Crystal	Space group	Theory	VLT (10 nm film) [%]
Mg2Co5Ga	Pbam	ML-r²SCAN	26.2
tetragonal Zr<sub>2</sub>TiRh	P4/mmm	ML-r²SCAN	24.4
Hf6AlIn2	P-62m	ML-r²SCAN	25.1
YRhIn2	I4/mmm	ML-r²SCAN	24.2
tetragonal MgTiPtIn	P4mm	ML-r²SCAN	21.4
Sn5AuPd4	P4/mmm	ML-r²SCAN	24.5
Ca3Ag2AuIn3	P-62m	ML-r²SCAN	30.6
orthorhombic Mg<sub>2</sub>Ir<sub>2</sub>Sn<sub>3</sub>	Cmcm	ML-r²SCAN	30.8